Estimated by a model fitted to DFT

## tetragonal WSi2(110) on trigonal AgScSe2(0001)
ML-estimated r2SCAN+rVV10 results
remark: this method failed a lab check: work of separation
interfacial work of separation: 1.4 J/m2

## chalcopyrite AgAlTe2(101) on rock-salt NaI(110)
ML-estimated r2SCAN+rVV10 results
interfacial work of separation: 0.3 J/m2

## P63/mmc Na3P(0001) on Fm-3m LiCl(100)
ML-estimated r2SCAN+rVV10 results
interfacial work of separation: 0.3 J/m2

## orthorhombic HfSi(210) on trigonal Ti2O(0001)
ML-estimated r2SCAN+rVV10 results
interfacial work of separation: 3.7 J/m2

## monoclinic Pt5Se4(001) on cubic ScPtSb(110)
ML-estimated r2SCAN+rVV10 results
remark: this method failed a lab check: work of separation
interfacial work of separation: 1.8 J/m2

## tetragonal PdHg(110) on CrB-type NiB(111)
ML-estimated r2SCAN+rVV10 results
interfacial work of separation: 2.3 J/m2

## C2/m TiO(20-1) on P42/mnm V8N(100)
ML-estimated r2SCAN+rVV10 results
interfacial work of separation: 3.6 J/m2

## MgB2(10−11) (aluminium diboride structure) covered by Ag(111)
ML-estimated r2SCAN+rVV10 results
remark: this method has passed no lab check, and failed one on pairs that react
interfacial work of separation: 1.9 J/m2

## P63/mmc Ti(0001) on Fm-3m BaS(100)
ML-estimated r2SCAN+rVV10 results
remark: this method failed a lab check: work of separation
interfacial work of separation: 1.3 J/m2

## trigonal Co2AlSi2(0001) on orthorhombic CsCuO(010)
ML-estimated r2SCAN+rVV10 results
remark: this method failed a lab check: work of separation
interfacial work of separation: 0.6 J/m2

## P63/mmc Sr(10-11) on R-3m RbDyO2(10-14)
ML-estimated r2SCAN+rVV10 results
remark: this method failed a lab check: work of separation
interfacial work of separation: 0.9 J/m2

## Pnma Ni2Ge(101) on P63/mmc Cd(0001)
ML-estimated r2SCAN+rVV10 results
interfacial work of separation: 1.8 J/m2